Read every value below as a machine-learned estimate of what the stated method would give, not as a calculation or measurement. Some random noise has been added.

Going by estimated r2SCAN+rVV10, the film-substrate work of separation (including relaxation, with the impurity remaining on the surface where it is more stable) for the W(110)/B-terminated ScB$_{2}$(11-21) interface with nitrogen at a coverage of 0.83 ML (remark: this method has passed no lab check, and failed one on pairs that react) should be about 3.2 J/m^2.
The table lists the estimated r2SCAN meta-GGA segregation energy per dopant atom for carbon substituting for Si at an interface site in the Pt/Si(111) stack (remark: an idealized interface) as about -0.8 eV.
The estimated r2SCAN+rVV10 value of the relaxed separation energy per unit area for Sr(111) on W$_{2}$B(101) with 7.4e14 oxygen atoms per square centimetre between them (remark: this method has passed no lab check, and failed one on pairs that react) is 1.94 J/m^2.
Result for the Nb_i defect attached to a vacancy decorated with three Bi on adjacent substitutional sites in germanium, estimated HSE06 hybrid DFT level, incremental binding energy (separate cluster and interstitial minus the combined complex, all neutral): 1.26 eV.
The estimated r2SCAN meta-GGA value of the minimum segregation energy (interface minus semiconductor interior, at the most favourable site) for the gold interstitial at the buried interface of WGe$_{2}$-covered Si(111) (remark: an idealized interface) is -1.7 eV.
We report the estimated HSE06 hybrid DFT binding energy of the complex (neutral pair from neutral constituents, isolated defects minus complex) for a defect pair of a Pd interstitial and a Cl interstitial (Pd$_{\mathrm{i}}$–Cl$_{\mathrm{i}}$) in 2H-tungsten(IV) sulfide as about 1.1 eV.
For vanadium on In's site next to interstitial Pt in zinc-blende InP (F-43m), the binding energy Eb (neutral defects, > 0 is attractive) at the estimated HSE06 hybrid DFT level of theory is 1.3 eV.
For a system consisting of vanadium at an interstitial site bound to a vacancy with three Mg on neighbouring lattice sites in diamond cubic silicon, the estimated HSE06 hybrid DFT sequential binding energy (energy with which the preformed neutral cluster holds one further neutral interstitial) is 1.6 eV.
